These calculated values have been blurred a little, so none is exact

Q: What does approximate HSE06 give for the nearest-neighbour pair of one N atom in place of a host O atom and the Ga monovacancy in β-Ga2O3 (remark: N_O–v_Ga(+1) can rearrange into a lower defect; N_O–v_Ga can rearrange into a lower defect)?
A: The transition level above valence band (+1/-3) is 3.62 eV.

Task: estimate the approximate HSE06 result for Y at a Hf site beside Sn substituting for Hf in monoclinic HfO2.
Answer: +1/0 level, VBM-referenced 0.57 eV

Q: What does approximate HSE06 give for the nearest-neighbour configuration of Li at an interstitial site and the Fe_Ga substitutional defect in wurtzite GaN?
A: The +1/0 level, VBM-referenced is 2.06 eV.

Task: estimate the approximate HSE06 result for the Sn_In-V_In complex in cubic In2O3 (remark: the host may rearrange around Sn_In–v_In(+2); the host may rearrange around Sn_In–v_In(+1)).
Answer: transition level above valence band (+2/+1) 0.48 eV

Q: What does approximate HSE06 give for F at an O site in α-quartz SiO2?
A: The +1/-1 level, VBM-referenced is 5.01 eV.

Q: What does approximate HSE06 give for C replacing a Si atom paired with substitutional In on the Si sublattice in silicon?
A: The position of the 0/-1 level above the VBM is 0.92 eV.

Task: estimate the approximate HSE06 result for the Ti_Si-H_i pair in β-Si3N4.
Answer: location of ε(0/-1) above the valence band edge 2.8 eV

Q: What does approximate HSE06 give for the Se vacancy in zinc-blende ZnSe [F-43m]?
A: The transition level above valence band (+2/0) is 1.46 eV.